Surrogate-model predictions

[estimated HSE06] periclase (MgO), B–Ni complex (B_Mg–Ni_i): association energy (EF at the CBM, positive if bound) = 2.22 eV
[surrogate HSE06] monoclinic O2Zr, Sr–Fe complex (Sr_Zr–Fe_i): association energy (EF at midgap, positive if bound) = 0.86 eV
[ML-predicted HSE06] bromellite (BeO), Mg–N complex (Mg_Be–N_O): association energy (neutral defects, positive if bound) = 0.21 eV
[ML-predicted HSE06] zincblende InP, Lu–Mg complex (Lu_In–Mg_In): association energy (neutral defects, positive if bound) = 0 eV
[ML-estimated HSE06] rutile O2Sn, Ga–Mg complex (Ga_O–Mg_Sn): association energy (EF at the CBM, positive if bound) = 0.76 eV
[ML-estimated HSE06] h-BN (P63/mmc), Cl on N's site next to interstitial vanadium (V, which isn't a vacancy): association energy (Cl_N^{2+} + vanadium_i^{+} -> (Cl_N–vanadium_i)^{3+}, positive if bound) = -1.52 eV
[ML-HSE06] zincblende AsB, Ba–Cr complex (Ba_B–Cr_i): association energy (EF at the VBM, positive if bound) = 0.33 eV
[estimated HSE06] bixbyite In2O3 (Ia-3), Al on In's site next to Ca on In's site: association energy (Al_In^{+} + Ca_In^{+} -> (Al_In–Ca_In)^{2+}, positive if bound) = 0.31 eV
[ML-HSE06] monoclinic indium gallium zinc oxide (InGaZnO4) (#10), Mg–H complex (Mg_In–H_i), alloy with ordered site occupancy: association energy (neutral defects, positive if bound) = 3.2 eV
[ML-predicted HSE06] alpha-Al2O3 (#167), Sn–vacancy complex (Sn_Al–V_Al): association energy (Sn_Al^{+} + V_Al^{-} -> (Sn_Al–V_Al)^{0}, positive if bound) = 1.19 eV
[ML-HSE06] C (Fd-3m), F on C's site next to N on C's site: association energy (F_C^{0} + N_C^{+} -> (F_C–N_C)^{+}, positive if bound) = 3.16 eV
[ML-estimated HSE06] zincblende GeSi, Ag–O complex (Ag_Ge–O_i), alloy with ordered site occupancy: association energy (EF at midgap, positive if bound) = 0.55 eV
[ML-estimated HSE06] wurtzite GaN (P63mc), Li on Ga's site next to Y on Ga's site: association energy (neutral defects, positive if bound) = 0.35 eV
[estimated HSE06] α-quartz SiO2 (P3221), F on O's site next to S on O's site: association energy (F_O^{+} + S_O^{0} -> (F_O–S_O)^{+}, positive if bound) = 0.59 eV
[ML-estimated HSE06] zinc-blende ZnSe (F-43m), N on Se's site next to S on Se's site: association energy (neutral defects, positive if bound) = 0.09 eV
[ML-HSE06] ceria (CeO2), Hf–N complex (Hf_Ce–N_O): association energy (neutral defects, positive if bound) = 0.26 eV
[ML-HSE06] beta-Ga2O3 (#12), Sn–Cl complex (Sn_Ga–Cl_i): association energy (Sn_Ga^{+} + Cl_i^{-} -> (Sn_Ga–Cl_i)^{0}, positive if bound) = 0.62 eV
[estimated HSE06] 4H-CSi (#186), K–Si complex (K_Si–Si_C): association energy (neutral defects, positive if bound) = 1.65 eV
[ML-estimated HSE06] diamond cubic Si (Fd-3m), interstitial Fe next to interstitial O: association energy (neutral defects, positive if bound) = 0.43 eV
[ML-HSE06] ferroelectric orthorhombic HfO2, Be–Ta complex (Be_Hf–Ta_Hf): association energy (Be_Hf^{2-} + Ta_Hf^{4-} -> (Be_Hf–Ta_Hf)^{6-}, positive if bound) = -0.77 eV
[ML-HSE06] tetragonal HfO4Si (#141), As–vacancy complex (As_Si–V_Hf): association energy (As_Si^{-} + V_Hf^{4-} -> (As_Si–V_Hf)^{5-}, positive if bound) = -0.59 eV
[ML-predicted HSE06] HfZrO4 (Pc), Ti on Hf's site next to Zn on Zr's site, an ordered alloy: association energy (EF at the CBM, positive if bound) = -0.57 eV
[estimated HSE06] cubic Sc2O3 (Ia-3), N on O's site next to Sb on Sc's site: association energy (N_O^{+} + Sb_Sc^{2+} -> (N_O–Sb_Sc)^{3+}, positive if bound) = -0.07 eV
[ML-estimated HSE06] 2H-WS2 (P63/mmc), F on S's site next to Ge on W's site: association energy (neutral defects, positive if bound) = 1.58 eV
[ML-predicted HSE06] bixbyite O3Y2, Al–C complex (Al_Y–C_O): association energy (Al_Y^{0} + C_O^{0} -> (Al_Y–C_O)^{0}, positive if bound) = 1.39 eV
[surrogate HSE06] 3C-GaP, C–Mg complex (C_P–Mg_Ga): association energy (neutral defects, positive if bound) = 0.07 eV
[ML-predicted HSE06] wurtzite AlN (P63mc), Fe on Al's site next to Hf on Al's site: association energy (EF at the CBM, positive if bound) = 0.57 eV
[surrogate HSE06] zincite (OZn), Al–Ga complex (Al_Zn–Ga_O): association energy (Al_Zn^{+} + Ga_O^{+} -> (Al_Zn–Ga_O)^{2+}, positive if bound) = -0.5 eV
[ML-estimated HSE06] alpha-OSn, Al–Be complex (Al_Sn–Be_i): association energy (Al_Sn^{-} + Be_i^{2+} -> (Al_Sn–Be_i)^{+}, positive if bound) = 0.98 eV
[ML-estimated HSE06] tetragonal O3SrTi (#140), Sb–Sr complex (Sb_Sr–Sr_O): association energy (Sb_Sr^{+} + Sr_O^{0} -> (Sb_Sr–Sr_O)^{+}, positive if bound) = 1.22 eV
[ML-predicted HSE06] zincblende AsGa, C–Zr complex (C_As–Zr_Ga): association energy (C_As^{-} + Zr_Ga^{+} -> (C_As–Zr_Ga)^{0}, positive if bound) = 0.49 eV
[ML-estimated HSE06] fluorite CaF2, C–Ta complex (C_F–Ta_Ca): association energy (EF at midgap, positive if bound) = 3.23 eV